Estimates from a network trained on simulations for materials that may not exist (not simulated directly)

monoclinic Pb7Bi4S13 (space group C2/m, no. 12) was studied in ML-r2SCAN+rVV10 shifted to the HSE06 gap, where its direct absorption coefficient at 589 nm equals 7.9 per μm.
rhombohedral K3Bi3PuO8 (space group R-3m, no. 166) was studied in ML-r2SCAN+rVV10 shifted to the HSE06 gap, where its direct absorption coefficient at 589 nm equals 0.0 per μm.
Within ML-r2SCAN+U shifted to the HSE06 gap, Ba2AlUO6 (space group Fm-3m) is found to have a direct absorption coefficient at 589 nm of 0.0 per μm.
Within ML-r2SCAN+rVV10 shifted to the HSE06 gap, monoclinic C4H2I2N2S (space group P2_1/c, no. 14) is found to have a direct absorption coefficient at 589 nm of 0.0 per μm.
orthorhombic K(Te2)F (space group C222_1, no. 20) was studied in ML-r2SCAN shifted to the HSE06 gap, where its direct absorption coefficient at 589 nm equals 22.9 per μm.
monoclinic LiAsP (space group P2_1/c, no. 14) was studied in ML-r2SCAN shifted to the HSE06 gap, where its direct absorption coefficient at 589 nm equals 3.9 per μm.
Rb4MoWF16 (space group P-1) was studied in ML-r2SCAN shifted to the HSE06 gap, where its direct absorption coefficient at 589 nm equals 0.0 per μm.
Within ML-r2SCAN+rVV10 shifted to the HSE06 gap, monoclinic K2CeLu2Se6 (space group C2/m, no. 12) is found to have a direct absorption coefficient at 589 nm of 0.0 per μm.